Predictions of a model fitted to DFT for possibly hypothetical materials (not simulated directly):

ML-r²SCAN+rVV10 run on Pt31WS32 [C2, No. 5], temp. 300 K finished: isotopically pure lattice thermal conductivity = 23.6 W/(m K)
ML-r²SCAN run on Sr3Rh2PtAl3 [P-62m] finished: plasma frequency = 3.73 eV